Estimates, from a fitted model

ML-estimated bandgap [eV]
CsPbBr₂.₉₂Cl₀.₀₈: 2.38
K(LuSe₂)₂: 1.82
KPbPO5: 3.06
Fe₀.₁₆₃₂Mn₀.₀₀₆₈ZrSe₂: 0.45
Cu₂GeSe₀.₇S₂.₃: 1.52
Tl₆Zn(TeO₅)₂: 2.65
CuGa0.97In0.03S2: 2.41
RbSmGeIr₂Se₈: 1.22
Sr4Te3Se: 3.51
Ag₂AlInSe₄: 1.88
Ba₂.₉₇Hg₀.₀₃V₂S₇: 0.88
LiFeW₁.₇Te₀.₃O₈: 2.36
Al6Te3C2O8: 3.24
CaSm4ZnTeS7: 2.21
Ca5Zr2N6: 1.95
Ca6Co(CN2)2N3: 2.06